In place of calculations or measurements, all entries below give a machine-learned model's estimate of what the named method would yield. Some random noise has been added.

Based on surrogate r2SCAN, the impurity-modified work of separation for the Sb(0001)-on-ZnO(10-10) (wurtzite structure) interface carrying an amount of Ti equivalent to 2.33 ML (remark: not checked against measurements) is estimated at 1.81 J/m².
For a system consisting of a layer of Rh(111) on a substrate of K2NiF4-type Sr2TiO4(001) with 6.0 atoms/nm² of H sandwiched between them (remark: this method failed a lab check: a work of adhesion's change between two substrates), the surrogate r2SCAN+rVV10 interfacial work of separation (both surfaces relaxed, impurity retained by the one that binds it more strongly) is 1.2 J/m2.
The neutral binding energy (referenced to the two isolated neutral defects, positive if pairing is favoured) that surrogate HSE06 assigns to a complex of a single Ni interstitial and P occupying one Si site at nearest-neighbour separation in SiGe is 0.44 eV.
Based on surrogate HSE06, the defect-pair binding energy (all species neutral, positive for attraction) for an interstitial Ta atom as a nearest neighbour of the Se-on-Si substitution in SiGe, ordered as zinc blende (the real alloy is random) is estimated at about 0.7 eV.
According to surrogate r2SCAN, the segregation energy (best interface site versus semiconductor bulk, negative values favour pile-up) for Se occupying one Ge site at the Fe/Ge(110) interface (remark: an idealized interface) equals -2.4 eV.
The predicted interfacial segregation energy for an extra Sc atom between lattice sites at the Si(110) face beneath a layer of Cd (remark: an idealized interface), using surrogate r2SCAN, is -1.6 eV.
The predicted relaxed interfacial work of separation for the Tl(0001)/antifluorite-type Na2O(111) junction incorporating 1.4e15 S atoms per square centimetre (remark: not checked against measurements), using surrogate r2SCAN, is 0.4 J/m2.
